Values estimated by a neural network (not first-principles results)

ML-DFT-r2SCAN predicts that the (001) surface of CaPd2Al4 (space group P42/mnm) has an adsorption energy of F by r2SCAN of -2.40 eV.

an ML model of the study of adsorption in HSE06 (starting from r²SCAN+rVV10's structures) predicts that K3Mg3SnAu9 (011) (space group Amm2, #38) has an adsorption energy of H by HSE06 of -0.25 eV.

ML-RPBE predicts that the (100) surface of PdAgSi2 (space group P21/m) has an adsorption energy of O by RPBE of -0.37 eV.

ML-RPBE predicts that the (21-31) surface of La2Te3 (space group P-31c) has an adsorption energy of N by RPBE of 1.03 eV.

ML-RPBE gives ScW2C3 (112) (space group Immm, #71) an adsorption energy of OH by RPBE of -0.84 eV.

an ML model of the study of adsorption in HSE06 (starting from r²SCAN's structures) gives CrSO4 (100) (space group P4_2/m, #84) an adsorption energy of CO by HSE06 of -0.56 eV.

an ML model of the study of adsorption in HSE06 (starting from r²SCAN's structures) predicts that La15GdO24 (001) (space group C2, #5) has an adsorption energy of OH by HSE06 of 0.89 eV.

ML-DFT-r2SCAN gives HfSnC4O12 (20-1) (space group C2/m, #12) an adsorption energy of H2O by r2SCAN of -1.27 eV.